ML-r2SCAN+U gives CdV₂O(AsO₄)₂ (Pnma, orthorhombic) (at 300 K) an isotopically pure lattice thermal conductivity of 1.47 W/mK.

ML-r2SCAN meta-GGA gives Mg₂CdHg₂As₂S₈ (I4̄2m, tetragonal) (temperature: 300) a lattice contribution to the thermal conductivity at 300 K (directional average, single isotope per element, r2SCAN + BTE) of 0.74 W/mK.

ML-HSE06 hybrid DFT predicts that Ga₁₂Ge₂₅Si₆Te₃₅S₂₂ glass (at.%) (remark: a learned potential made the glass) has a predicted energy gap excluding band tails of 1.71 eV.

ML-r2SCAN meta-GGA gives BP(001) covered by PdSn an interface energy per unit area of 1.12 J/m2.

ML-r2SCAN+rVV10 gives monolayer PbI2 on Ta(110) a work of separation without relaxation of 2.30 J/m2.

ML-r2SCAN and r2SCAN+rVV10 predicts that Se₂S (P1, triclinic) has a static dielectric constant ε0 of 6.8.

ML-HSE06 hybrid DFT gives intermetallic Ni₄PtIn (F4̄3m, cubic) a predicted electronic band gap of 0.00 eV.

ML-r2SCAN meta-GGA predicts that SrB2Cr3O13 (P21/m) has a hole effective mass of 8.6 m₀.

ML-r2SCAN meta-GGA predicts that Nb₂₄NiPdRh₃Se₃ (P1, triclinic) has a predicted electronic band gap of 0.00 eV.

ML-r2SCAN and r2SCAN+rVV10 gives Al₂TeSeS (Cc, monoclinic) a high-frequency dielectric constant of 5.52.

ML-r2SCAN meta-GGA predicts that the manganese gallium carbide Mn₇GaC (P4mm, tetragonal) has a bulk modulus K of 92 GPa.

ML-r2SCAN meta-GGA predicts that the (310) surface plane of intermetallic MnFe₂Ga₃ (Cmmm, orthorhombic) has a work function φ of 4.52 eV.

ML-r2SCANh predicts that LiAl₄Si₄Ag₃Se₁₆ (I4̄, tetragonal) has a high-frequency dielectric constant of 5.50.

ML-r2SCAN meta-GGA gives the (101) surface plane of Sc₂₄SnGe₅O₄₈ (P2/m, monoclinic) an IP of 6.81 eV.

ML-r2SCAN meta-GGA gives the potassium telluride K₃Te₂ (P3̄m1, trigonal) a bulk modulus K of 13.8 GPa.

ML-r2SCAN+rVV10 with HSE06 band edges gives 1L-BiOCl/Ca₂N (remark: this method failed a lab check) an electron barrier height of -0.35 eV.